# Surrogate-model predictions for real and hypothetical materials (not simulated directly)

With ML-r2SCAN and r2SCAN+rVV10, we obtain for Sc(OH)2Cl (P21/m) an electronic polarisability of 7.1 Å³ per formula unit.
Calculations on intermetallic La2Mn2Ag (No. 71) with ML-r²SCAN yield a λ_dip (reflectance) of 471 nm.
Calculations on intermetallic Gd2Ni2In (No. 65) with ML-r²SCAN yield a modulus of the electron spin polarization P(EF) of 0.5 %.
Calculations on LaFe3CoSb12 (R-3) with ML-r²SCAN yield an effective hole mass for density of states calculations of 1.92 mₑ.
With ML-r²SCAN, we obtain for CoMn2Te4 (cobalt manganese telluride) (No. 12) a volumetric mass density of 6.85 g/cc.
Calculations on LaPtAu4 (R3m) with ML-r²SCAN yield a minimum plasma frequency of 3.56 eV.
With ML-r²SCAN, we obtain for intermetallic AgFeCu2 (No. 123) a stiffness coefficient c13 of 119 GPa.
With ML-r2SCAN+rVV10, we obtain for CaZn4Te5 (calcium zinc telluride) (No. 12) a magnetic moment of 0.000 μB/atom.